Q: What does ML-r²SCAN+rVV10 give for C$_7$H$_{15}$Al$_{10}$N in P$\bar{4}$?
A: The CBM effective mass is 1.05 m₀.

Q: What does ML-r²SCAN+rVV10, without spin-orbit coupling, over all directions give for Ga2Sn2O5 in Pnma?
A: The CBM effective mass is 0.57 m₀.

Task: estimate the ML-DFT (r2SCAN) result for barium hydroxide (Ba(OH)$_2$) in Pnma.
Answer: CBM effective mass 0.51 m₀

Q: What does ML-r²SCAN+rVV10 give for C$_7$H$_6$ClNO$_5$ in P$\bar{1}$?
A: The CBM effective mass is 6.3 m₀.

Q: What does ML-DFT (r2SCAN) give for KCaCl$_3$·2H$_2$O in P2$_1$/c?
A: The CBM effective mass is 0.45 m₀.

Task: estimate the ML-r²SCAN+rVV10 result for C$_{14}$H$_6$S$_4$ in C2/c.
Answer: CBM effective mass 3.5 m₀

Task: estimate the ML-r²SCAN+U result for AgNiF4 in C2/c.
Answer: CBM effective mass 4.8 m₀

Task: estimate the ML-r²SCAN+rVV10 result for Ba(OH)I·4H$_2$O in P$\bar{1}$.
Answer: CBM effective mass 0.41 m₀

Task: estimate the ML-r²SCAN+rVV10 result for CsPbVSe$_4$ (cesium lead vanadium selenide) in Pnma.
Answer: CBM effective mass 2.9 m₀

Task: estimate the ML-DFT (r2SCAN) result for BaSnB$_2$S$_6$ in R$\bar{3}$.
Answer: CBM effective mass 0.74 m₀

Q: What does ML-DFT (r2SCAN) give for SrLiTiAgF$_8$ in P$\bar{1}$?
A: The CBM effective mass is 24.9 m₀.

Task: estimate the ML-r²SCAN+rVV10 result for BaAg$_2$HfSe$_4$ (barium silver hafnium selenide) in I222.
Answer: CBM effective mass 0.73 m₀

Q: What does ML-r²SCAN+rVV10 give for Cs2CdSnCl6 in Fm-3m?
A: The CBM effective mass is 0.35 m₀.

Task: estimate the ML-DFT (r2SCAN) result for Li$_4$Ca$_6$Mn$_2$Ga$_2$Si$_5$N$_{15}$ in C2/m.
Answer: CBM effective mass 1.38 m₀

Task: estimate the ML-DFT (r2SCAN) result for Na5LaW4O16 in P3.
Answer: CBM effective mass 6.6 m₀

Task: estimate the ML-r²SCAN+U result for Ag$_2$CoMnF$_7$ (silver cobalt manganese fluoride) in Imma.
Answer: CBM effective mass 1.17 m₀